Machine-learning estimates, not calculations

hexagonal TaSi2(0001)/orthorhombic FeP2(101) was studied in ML-r2SCAN+rVV10 (remark: this method failed a lab check: work of separation), where its work of separation equals 3.36 J/m².
Within ML-r2SCAN+rVV10, orthorhombic BaH2(001)/orthorhombic Cs2Se3(110) is found to have a work of separation of 0.47 J/m².
Within ML-r2SCAN+rVV10, FeB-type ZrGe(010)/tetragonal AgLaOS(001) (remark: this method failed a lab check: work of separation) is found to have a work of separation of 1.9 J/m².
Within ML-r2SCAN+rVV10, CsCl-type NdCd(100)/MAX-phase Ti2AlN(10-10) is found to have a work of separation of 1.94 J/m².
fcc Pt(110)/rhombohedral Fe2O3(01-12) was studied in ML-r2SCAN+rVV10 (remark: this method failed a lab check: work of separation), where its work of separation equals 1.97 J/m².
Pm-3m TiRu(110) on I4/mmm PbF4(001) was studied in ML-r2SCAN+rVV10 (remark: this method failed a lab check: work of separation), where its work of separation equals 6.71 J/m².
tetragonal CoPt(100)/cubic AuZn(110) was studied in ML-r2SCAN+rVV10, where its work of separation equals 3.33 J/m².
Fm-3m ThGe(100) on Fd-3m TiW(110) [bcc (110)] was studied in ML-r2SCAN+rVV10, where its work of separation equals 3.05 J/m².
Within ML-r2SCAN+rVV10, delafossite PtCoO2(0001)/cubic TiW(111) [bcc (111)] is found to have a work of separation of 6.81 J/m².
Within ML-r2SCAN+rVV10, rhombohedral Ni3Se2(11-20)/orthorhombic AlInN2(100) [wurtzite (11-20)] (remark: this method failed a lab check: work of separation) is found to have a work of separation of 2.58 J/m².
Within ML-r2SCAN+rVV10, rhombohedral LiPb(01-12)/tetragonal Nb5Te4(100) is found to have a work of separation of 0.41 J/m².
P-3m1 Co2AlSi2(0001) on Pm-3m SrHg(100) was studied in ML-r2SCAN+rVV10, where its work of separation equals 2.3 J/m².
Within ML-r2SCAN+rVV10, orthorhombic HfSi(210)/δ-Ni2Si(100) is found to have a work of separation of 3.4 J/m².
orthorhombic YF3(010)/orthorhombic FeSe2(001) was studied in ML-r2SCAN+rVV10, where its work of separation equals 0.35 J/m².
Within ML-r2SCAN+rVV10, Fe(110) on Al-ended V2AlC(0001) (211 MAX structure) (remark: this method has passed no lab check, and failed one on pairs that react) is found to have a work of separation of 4.09 J/m².
the Ga-terminated Ti2GaC(0001)–AgMg(110) interface was studied in ML-r2SCAN+rVV10 (remark: this method has passed no lab check, and failed one on pairs that react), where its work of separation equals 2.15 J/m².
hexagonal Nb2GaC(0001)/matlockite-type PbBrF(001) was studied in ML-r2SCAN+rVV10 (remark: this method failed a lab check: work of separation), where its work of separation equals 1.17 J/m².
the KTaO3(110)–Mg(0001) interface was studied in ML-r2SCAN+rVV10 (remark: this method failed a lab check: a work of adhesion's change between two substrates), where its work of separation equals 0.96 J/m².
Within ML-r2SCAN+rVV10, β-Ta2N(10-10)/tetragonal HfO2(001) (remark: this method failed a lab check: work of separation) is found to have a work of separation of 3.13 J/m².
pyrite-type PdSb2(110)/fcc Al(110) was studied in ML-r2SCAN+rVV10, where its work of separation equals 1.88 J/m².
cubic ScSe(100)/tetragonal Mn2Au(001) was studied in ML-r2SCAN+rVV10, where its work of separation equals 1.59 J/m².
cubic LaTe(100)/rhombohedral AgInO2(01-12) was studied in ML-r2SCAN+rVV10 (remark: this method failed a lab check: work of separation), where its work of separation equals 2.01 J/m².
Fm-3m Ni(111) on P42/mnm SnO2(100) was studied in ML-r2SCAN+rVV10 (remark: this method failed a lab check: work of separation), where its work of separation equals 1.84 J/m².
cubic Nb3Sn(110)/orthorhombic SiS2(110) was studied in ML-r2SCAN+rVV10 (remark: this method failed a lab check: work of separation), where its work of separation equals 1.72 J/m².
Within ML-r2SCAN+rVV10, monoclinic Ba2Bi2O5(10-1)/rhombohedral RbNdSe2(0001) is found to have a work of separation of 0.66 J/m².
Within ML-r2SCAN+rVV10, rhombohedral As(0001)/body-centered tetragonal In(110) is found to have a work of separation of 0.51 J/m².
Within ML-r2SCAN+rVV10, MAX-phase Ti2AlN(0001)/half-Heusler YNiSb(110) (remark: this method failed a lab check: work of separation) is found to have a work of separation of 3.25 J/m².
Within ML-r2SCAN+rVV10, C2/c Cu6Sn5(001) on Fm-3m Pb(100) is found to have a work of separation of 1.34 J/m².
Pm-3m BaZrO3(110) on Fm-3m NaBr(110) was studied in ML-r2SCAN+rVV10, where its work of separation equals 1.02 J/m².
Within ML-r2SCAN+rVV10, hexagonal BaAg5(11-21)/tetragonal MoO2(101) is found to have a work of separation of 1.49 J/m².
Within ML-r2SCAN+rVV10, rhombohedral CaCO3(10-14)/tetragonal Ag2BaGeS4(110) is found to have a work of separation of 0.52 J/m².
Within ML-r2SCAN+rVV10, the NaF(001)–Cd(0001) interface (remark: this method failed a lab check: a work of adhesion's change between two substrates) is found to have a work of separation of 0.28 J/m².